monolayer ZrNCl on RhTe2; ML-r2SCAN+rVV10; work of adhesion W_adh for rigid separation 0.22 J m⁻²
Rb2PuNpS4 (P-1); ML-r2SCAN+rVV10; predicted band-gap energy 0.40 eV
elemental ruthenium (#194), dilute As impurity; ML-DFT-r2SCAN; impurity solution energy relative to its pure element 0.75 eV
Pd₃P/Ge(111) contact; ML-r2SCAN with HSE06 band edges (remark: this method failed a lab check); Schottky barrier Φn 0.63 eV
silver indium tin selenide (AgInSnSe₄) (#10); ML-r2SCAN+rVV10; predicted band-gap energy 0.00 eV
CuS₂O₇ (#2), neutral oxygen vacancy (V_O), oxygen chemical potential at its upper limit; ML-DFT-r2SCAN; ΔEf 2.02 eV
non-crystalline Si₂₈.₉Sr₁₃.₆O₂₉.₃N₂₈.₁; ML-r2SCAN+rVV10 (remark: a learned potential made the glass); mass density (ρ) 3.43 g/cm^3
lanthanum terbium oxide (La₄Tb₆O₁₉) (#197), (110) surface; ML-RPBE; E_ads of OH (RPBE) -0.17 eV
copper(II) niobate (#14), copper-on-oxygen antisite (Cu_O); ML-DFT-HSE06 (remark: further charges may be stable); charge-state transition level (+1/0) referenced to the VBM 2.66 eV
lead yttrium copper sulfide (PbYCuS₃) (#62); ML-DFT-r2SCAN; formation enthalpy -1.31 eV per atom
yttrium orthoscandate (#62); ML-r2SCAN0; predicted band-gap energy 7.41 eV
Ca-Pd compound Ca₅Pd₃ (#140); ML-DFT-r2SCAN; modulus of rigidity (G) 18.1 GPa
Y15Sc5Ga6As6 (P1); ML-DFT-PBEsol; resistivity ρ at 300 K 217 μΩ-cm
VS₂/monolayer GaS contact; ML-r2SCAN+rVV10; work of adhesion W_adh for rigid separation 0.26 J m⁻²
Bi₂Si₂Se₇ (#31); ML-DFT-r2SCAN; Tr(κL)/3 of the isotopically pure material at 300 K (BTE, r2SCAN functional) 0.56 W/(m K)
non-crystalline Si-Ti-Lu-O (cation ratio Si:Ti:Lu = 41:39:20); ML-r2SCAN+rVV10 (remark: a learned potential made the glass); mass density (ρ) 4.22 g/cm^3
ordered BaHf₀.₅Ti₀.₅O₃ (#99), aluminum atom occupying a titanium lattice site (Al_Ti), under the most favorable growth conditions for the defect; ML-r2SCAN with HSE06 band edges (remark: further charges may be stable); E_form (EF at midgap) 0.20 eV
crystalline Sc3Zr on amorphous HfO2; ML-DFT-r2SCAN (remark: a learned potential made the glass; this method failed a lab check); effective work function (EWF) 3.43 eV
Ra2Sr3BiCuTi5O18 (P3); ML-DFT-HSE06; predicted band-gap energy 2.02 eV
P63/mmc Nb2GaC(0001) on I-43d Bi4Si3O12(110); ML-r2SCAN+rVV10 (remark: this method failed a lab check); separation work 2.78 J m⁻²
non-crystalline Ga-In-Ta-O (cation ratio Ga:In:Ta = 48:28:24); ML-r2SCAN+rVV10 (remark: a learned potential made the glass); formation energy -2.26 eV per atom
AlAgHg₃PbS₆ (#13), silver diffusing interstitially, ion charge: 1, path: the easiest; ML-HSE06 on a learned potential's paths; activation energy for migration 0.27 eV
strontium lutetium iron oxide (Sr₂LuFe₃O₈) (#123), (112) surface, from the bulk band edges; ML-r2SCAN+U; ionisation energy 4.90 eV
TbZnAsSe (#186); ML-DFT-r2SCAN; r2SCAN high-frequency relative permittivity 9.4